Neural-network predictions:

When Cu₃Au(111) on Al-terminated LiAlO₂(101) (γ-LiAlO2 structure) is calculated with ML-r2SCAN+rVV10 (remark: this method failed a lab check), the interfacial work of separation is 1.23 J/m².
When Co(0001) on AlF₃(112̄0) (rhombohedral trifluoride structure) is calculated with ML-r2SCAN+rVV10 (remark: this method failed a lab check), the interfacial work of separation is 0.30 J/m².
We ran ML-r2SCAN+rVV10 on Ru(0001) on CoSi(110) (FeSi structure) (remark: this method failed a lab check) and found that its interfacial work of separation is 4.27 J/m².
We ran ML-r2SCAN+rVV10 on Rh(111) on Ti-terminated Ti₃AlC₂(0001) (312 MAX structure) (remark: this method failed a lab check) and found that its interfacial work of separation is 6.10 J/m².